Estimated by a model fitted to DFT

palladium monosilicide (101)/tantalum monoboride (001) interface by surrogate r2SCAN+rVV10 → ideal work of separation (W_sep) 4 J/m²
P4/nmm BiOF(001) on Fd-3m Y2Ti2O7(100) by surrogate r2SCAN+rVV10 → ideal work of separation (W_sep) 0.7 J/m²